| compound | symmetry | functional | reflectance at a wavelength of 650 nm [%] |
|---|---|---|---|
| orthorhombic Cu₅Au₆Sn | Cmmm, #65 | ML-r²SCAN | 77.9 |
| tetragonal ordered Ti₀.₅Hf₂.₅Pd₂ | P4/mmm, #123 | ML-r²SCAN | 65.9 |
| rhombohedral Y₈MgGe₂C | R3m, #160 | ML-r²SCAN | 47.0 |
| orthorhombic Sr₃Pt₂Sb₃ | Cmcm, #63 | ML-r2SCAN+rVV10 | 41.4 |
| cubic Am₂Si₆TeO₃ | Im3̄m, #229 | ML-r²SCAN | 34.0 |
| Co3Ga | R-3m | ML-r²SCAN | 62.5 |
| triclinic V₂₈Ga₇ReSi₇N₈ | P1, #1 | ML-r²SCAN | 55.8 |
| BaCu3S3 | Pm-3n | ML-r2SCAN+rVV10 | 10.3 |
| CuGe2Pd6Se9 | P-3m1 | ML-r²SCAN | 51.5 |
| hexagonal ErPtAl | P6₃/mmc, #194 | ML-r²SCAN | 61.3 |
| Y6AgAl | I4/mmm | ML-r²SCAN | 53.0 |
| monoclinic SrPt₂In₂ | C2/m, #12 | ML-r²SCAN | 64.1 |